We used a machine-learned model to estimate what the named method would give for every value below; these are not calculations or measurements. Some random noise has been added.

For a layer of NiAl(110) on a substrate of rock salt-type HfN(001) with Cl at 7.6 atoms per nm² sandwiched between them (remark: this method has passed no lab check, and failed one on pairs that react), we find the surrogate r2SCAN+rVV10 work of separation to be 0.4 J/m2.
For a system consisting of a pair of adjacent defects in germanium comprising a single Nb interstitial and substitutional Cr, the surrogate HSE06 pair dissociation energy (energy needed to split the neutral pair into isolated neutral defects) is 2.6 eV.
The surrogate r2SCAN functional places the interface segregation energy (referenced to the dopant inside the semiconductor, negative if the best interface site attracts it) for the alpha-FeSi2/Ge(001) heterointerface hosting a substitutional C atom (remark: an idealized interface) at -1.4 eV.
Method: surrogate HSE06; property: neutral-pair binding energy; structure: one Zr atom in an interstitial position directly beside one W atom in an interstitial position in InP (F-43m); value: 1.4 eV.
Property: attachment energy (one extra neutral interstitial joining a neutral cluster, positive if bound); system: the Cu_i defect added to the Al4V complex in germanium; surrogate HSE06 value: 1.58 eV.
The table lists the surrogate r2SCAN interfacial segregation energy (energy at the preferred interface site, taking the semiconductor interior as zero) for the Zr_i defect at the interface of SiGe(001) with an overlayer of Pb (remark: an idealized interface) as about -1.6 eV.
The surrogate r2SCAN data give the relaxed work of separation for an interface holding N impurities at 1.0e15 cm⁻² between Rh(111) and KTaO3(110) (cubic perovskite structure) (remark: not checked against measurements) as 0.2 J/m².
[surrogate r2SCAN] The relaxed work of separation (cost per unit area of detaching the film, with the impurity on the more favourable face) for a film of Cr(110) on TaN(10-10) (tungsten carbide structure) with 13.2 F atoms per square nanometre at the interface (remark: not checked against measurements) is about 0.0 J/m².
The association energy (energy released on pairing, with all species neutral) that surrogate HSE06 assigns to the nearest-neighbour configuration of an extra Zr atom on the monolayer and a single Fe adatom in monolayer MoTe2 is 1.74 eV.
Next is Te substituting for O in the first coordination shell of one Br atom in place of a host O atom in ZrSiO4, where surrogate HSE06 puts the pairing energy (isolated neutral defects minus neutral pair, positive if bound) at -0.07 eV.
At the surrogate r2SCAN level, the bulk-to-interface segregation energy for Te substituting for Si at the plane of contact between amorphous TiO2 and Si(001) (remark: an idealized interface; a learned potential made the glass) is -1.24 eV.
In this work, the trapping energy (energy released when the neutral cluster binds one more neutral interstitial) for the F interstitial attached to a dopant-vacancy complex of composition C4V in Ge (Fd-3m) at the surrogate HSE06 level is 2.12 eV.
